{"formula": "Si2TeS3", "sg": "Cm, No. 8", "case": "V_S× center, S-rich", "xc": "ML-r2SCAN+rVV10", "formation energy [eV]": 2.13}
{"formula": "YAuIn", "sg": "Pnma, No. 62", "case": "V_Y× center, Y-rich", "xc": "ML-r²SCAN", "formation energy [eV]": 2.86}
{"formula": "NaAlO2", "sg": "Pna21, No. 33", "case": "V_O× center, O-rich", "xc": "ML-r2SCAN+rVV10", "formation energy [eV]": 6.65}
{"formula": "BaAu3Mg3", "sg": "Pmmn, No. 59", "case": "V_Ba× center, Ba-rich", "xc": "ML-r²SCAN", "formation energy [eV]": 2.74}
{"formula": "YPtIn", "sg": "P21, No. 4", "case": "V_Y× center, Y-rich", "xc": "ML-r²SCAN", "formation energy [eV]": 3.52}
{"formula": "Ba3Zn4Ga2", "sg": "C2/m, No. 12", "case": "V_Ga× center, Ga-rich", "xc": "ML-r²SCAN", "formation energy [eV]": 1.32}
{"formula": "YV2O6", "sg": "C2/m, No. 12", "case": "Vac_O× center, O-rich", "xc": "ML-r²SCAN", "formation energy [eV]": 4.18}
{"formula": "AgIn", "sg": "Pm-3m", "case": "neutral Ag vacancy, Ag-rich", "xc": "ML-r²SCAN", "formation energy [eV]": -0.03}
{"formula": "Sc3Sn4", "sg": "Cmcm, No. 63", "case": "V_Sn× center, Sn-rich", "xc": "ML-r²SCAN", "formation energy [eV]": 1.04}
{"formula": "RaSrWO5", "sg": "C2/m", "case": "neutral W vacancy, W-rich", "xc": "ML-r²SCAN", "formation energy [eV]": 14.32}
{"formula": "Ir", "sg": "Fm-3m", "case": "neutral Ir vacancy, Ir-rich", "xc": "ML-r²SCAN", "formation energy [eV]": 1.88}
{"formula": "C8H7BrN4", "sg": "Pca21, No. 29", "case": "V_N× center, N-rich", "xc": "ML-r²SCAN", "formation energy [eV]": 1.04}
{"formula": "AlLi2Cu", "sg": "P4/mmm, No. 123", "case": "V_Al× center, Al-rich", "xc": "ML-r²SCAN", "formation energy [eV]": 1.22}
{"formula": "CaMg2N2", "sg": "P-3m1, No. 164", "case": "V_Mg× center, Mg-rich", "xc": "ML-r²SCAN", "formation energy [eV]": 4.24}
{"formula": "Nb2VC2", "sg": "R3m", "case": "neutral Nb vacancy, Nb-rich", "xc": "ML-r²SCAN", "formation energy [eV]": 4.31}
{"formula": "ZrGeO4", "sg": "I41/amd, No. 141", "case": "V_O× center, O-rich", "xc": "ML-r2SCAN0", "formation energy [eV]": 4.05}
{"formula": "K3NaCr4Si4O14", "sg": "P312, No. 149", "case": "V_O× center, O-rich", "xc": "ML-r2SCAN+U", "formation energy [eV]": 5.79}
{"formula": "Ni8RhS8", "sg": "Fm-3m, No. 225", "case": "V_Ni× center, Ni-rich", "xc": "ML-r²SCAN", "formation energy [eV]": 0.94}
{"formula": "Y2Tc3Si4", "sg": "P21/c", "case": "neutral Tc vacancy, Tc-rich", "xc": "ML-r²SCAN", "formation energy [eV]": 2.24}
{"formula": "InScSb2", "sg": "I-42d", "case": "neutral Sb vacancy, Sb-rich", "xc": "ML-r2SCAN+rVV10", "formation energy [eV]": 2.38}
{"formula": "SnTiO3", "sg": "I4/m, No. 87", "case": "V_O× center, O-rich", "xc": "ML-r²SCAN", "formation energy [eV]": 4.81}
{"formula": "Mn5AgSe4", "sg": "I4/m, No. 87", "case": "V_Se× center, Se-rich", "xc": "ML-r²SCAN", "formation energy [eV]": 3.14}
{"formula": "La12SmY7Hf20N40", "sg": "Pca21, No. 29", "case": "V_N× center, N-rich", "xc": "ML-r²SCAN", "formation energy [eV]": 3.30}
{"formula": "Cu2CoGe", "sg": "Imm2", "case": "neutral Cu vacancy, Cu-rich", "xc": "ML-r²SCAN", "formation energy [eV]": 0.22}
{"formula": "Y3In13B2", "sg": "P6/mmm, No. 191", "case": "V_Y× center, Y-rich", "xc": "ML-r²SCAN", "formation energy [eV]": 2.43}
{"formula": "MnCo2Ga3", "sg": "P-3m1", "case": "neutral Mn vacancy, Mn-rich", "xc": "ML-r²SCAN", "formation energy [eV]": -0.05}
{"formula": "Sr4Ga3Ge", "sg": "Amm2, No. 38", "case": "V_Ge× center, Ge-rich", "xc": "ML-PBEsol", "formation energy [eV]": 2.26}
{"formula": "PuTi2Ga6Au2", "sg": "P63/mmc, No. 194", "case": "V_Ti× center, Ti-rich", "xc": "ML-r²SCAN", "formation energy [eV]": 1.94}
{"formula": "CeFeB4", "sg": "Pbam, No. 55", "case": "V_B× center, B-rich", "xc": "ML-r²SCAN", "formation energy [eV]": 2.20}
{"formula": "Cd2VO4", "sg": "Imma, No. 74", "case": "Vac_O× center, O-rich", "xc": "ML-r²SCAN", "formation energy [eV]": 3.63}
{"formula": "Zr3NbN2", "sg": "Cmcm, No. 63", "case": "V_N× center, N-rich", "xc": "ML-r²SCAN", "formation energy [eV]": 3.83}
{"formula": "MgHg2CdS4", "sg": "I-42m, No. 121", "case": "V_Cd× center, Cd-rich", "xc": "ML-r²SCAN", "formation energy [eV]": 3.86}